Machine-learning estimates for possibly hypothetical materials.

With ML-r2SCAN, we obtain for La3PtRh in C2/m a cohesive energy of 5.41 eV/atom.
With ML-r2SCAN, we obtain for W3O5 in P2_1/c a cohesive energy of 6.66 eV/atom.
With ML-r2SCAN, we obtain for RuCu2Zn5 in P4/mmm a cohesive energy of 2.76 eV/atom.
Calculations on Ge3Zn3(TeO6)(PO4)2 in P1 with ML-r2SCAN yield a cohesive energy of 4.66 eV/atom.
Calculations on Cd4BeO5 in Pca21 with ML-r2SCAN yield a cohesive energy of 3.73 eV/atom.
Calculations on Fr3NbTe2Se2 in I4/mmm with ML-r²SCAN+rVV10 yield a cohesive energy of 3.64 eV/atom.
Calculations on FeV2Al8 in Immm with ML-r2SCAN yield a cohesive energy of 4.13 eV/atom.
With ML-r2SCAN, we obtain for Mg2ScGa2MoIr2O14 in P3 a cohesive energy of 5.34 eV/atom.
With ML-r2SCAN, we obtain for Mg2NiTa2O8 in C2/c a cohesive energy of 6.38 eV/atom.
Calculations on LuScPd2 in Fm-3m with ML-r2SCAN yield a cohesive energy of 5.04 eV/atom.
Calculations on Pd5PtSn2 in Pbam with ML-r2SCAN yield a cohesive energy of 4.58 eV/atom.
Calculations on NiSiO3 in R-3 with ML-r2SCAN yield a cohesive energy of 5.82 eV/atom.
Calculations on Sr16Al24AsO48Se3 in F-43m with ML-r2SCAN yield a cohesive energy of 6.05 eV/atom.
With ML-r2SCAN, we obtain for MgBa2Si3 in P6/mmm a cohesive energy of 3.75 eV/atom.
With ML-r²SCAN+rVV10, we obtain for Y2Ni2O5 in P2_1/c a cohesive energy of 6.27 eV/atom.
With ML-r2SCAN, we obtain for Na4PtAu2 in C2/m a cohesive energy of 2.69 eV/atom.
Calculations on Bi10PdO9Br10 in P-4 with ML-r²SCAN+rVV10 yield a cohesive energy of 3.46 eV/atom.
Calculations on C5H9N9O2Se in P-1 with ML-r²SCAN+rVV10 yield a cohesive energy of 4.26 eV/atom.
With ML-r2SCAN, we obtain for Mg5YBi2 in Cmcm a cohesive energy of 2.40 eV/atom.
Calculations on MgSb2 in C2/m with ML-r2SCAN yield a cohesive energy of 2.38 eV/atom.
Calculations on EuSc2O4Cl in P4/mmm with ML-r2SCAN yield a cohesive energy of 6.30 eV/atom.
With ML-r²SCAN+rVV10, we obtain for LaMo in Cmcm a cohesive energy of 4.97 eV/atom.
Calculations on Sc3PSe in P2_1/m with ML-r2SCAN yield a cohesive energy of 5.00 eV/atom.
With ML-r²SCAN+rVV10, we obtain for K17Rb3Li3TlCl24 in C2/m a cohesive energy of 3.37 eV/atom.